A fitted model's guesses (not simulated directly).

ML-r2SCAN meta-GGA run on orthorhombic La3ScAl15Cu3Pd2 (#44) finished: elastic tensor component C66 = 69.4 GPa
ML-r2SCAN with HSE06's shift run on melt-quenched amorphous Zr0.92Al0.08OxNy (N/(N+O) = 0.14) (remark: a learned potential made the glass; this method failed a lab check) finished: refractive index (633 nm) = 2.286